Machine-learning estimates, not calculations

Formula  Space group  System  Method  Remark  Result
m-ZrO2  -  Be_Zr-V_O complex  estimated HSE06  -  binding energy (attraction positive) for Be_Zr(-2) + v_O(+2) → Be_Zr–v_O(0) 2.02 eV
4H-silicon carbide  -  complex of silicon-site beryllium and silicon-site vanadium  ML-estimated DFT-HSE06  shallow levels aren't counted  (0/-) charge transition level above the VBM 0.65 eV
monoclinic HfO2  P21/c  nearest-neighbour configuration of a single Si atom replacing Hf and the Li_i defect  ML-estimated HSE06  shallow levels aren't counted  (+1/0) level measured from the valence band maximum 4.52 eV
α-Al2O3  -  S interstitial in the 0 charge state  surrogate r2SCAN  -  energy barrier for diffusion (excluding formation) 1.52 eV